Estimated by a model fitted to DFT

We ran surrogate hybrid DFT (HSE06) on the Al–F complex (AlSi–FC) in 4H-SiC and found that its association energy for Fermi energy at the valence band edge (positive means attraction) is 2.13 eV.